Compound; Symmetry; Method; Vibrational free energy (1000 K) [meV/atom]
SrNb2Ge2; I4/mmm; ML-DFT (r2SCAN); -399